Estimates, from a fitted model

For each compound: ML-estimated lattice constant a [Å]; ML-estimated thermal conductivity [W/(m K)]; ML-estimated highest zone-center phonon frequency [cm-1]
KSr0.97Ba0.03CrF6 (space group No. 163): 6.39 1.71 547
Zr2P7Ru12 (space group No. 174): 8.02 6.8 460
Cr0.12Pd0.88Te2 (space group No. 164): 4.283 14.0 203
C4H6SbN2IF6 (space group No. 205): 10.19 1.09 3006
Sc(Si2Ni)4 (space group No. 139): 6.46 22.0 424
As10Te3 (space group No. 166): 4.186 1.29 224
TaZn2 (space group No. 227): 6.35 20.2 303
Y2Ti2Se2O5 (space group No. 139): 3.797 2.63 657
Rb2K2TiSe4 (space group No. 132): 8.91 0.70 325
CaSbOCl (space group No. 129): 4.063 16.3 578
ZnAsSe3 (space group R-3): 6.79 1.37 301
Ag10Al2Bi4S13 (space group No. 217): 9.99 0.238 438
GaAs0.96N0.04 (space group No. 216): 5.775 14.7 362
RbMn(SO4)2 (space group P-3): 5.888 2.47 1271
Tb3B5As (space group No. 148): 5.724 19.2 762
SbI2 (space group No. 164): 5.373 0.78 163
SmV2Si2 (space group No. 139): 3.924 15.1 410
Sr3Sb2O7 (space group No. 139): 4.414 4.89 701
Ge0.03Sn0.97Sb4Te7 (space group No. 164): 4.285 0.72 160
CsSnCl2.21Br0.79 (space group No. 221): 5.424 0.73 108
SmCo2N2 (space group No. 139): 3.594 13.5 592
NdHf0.8Zr0.2Ge (space group No. 129): 4.267 5.8 210
Mg2Sb (space group No. 129): 4.506 5.8 252
AgGdO2 (space group No. 166): 3.564 4.74 580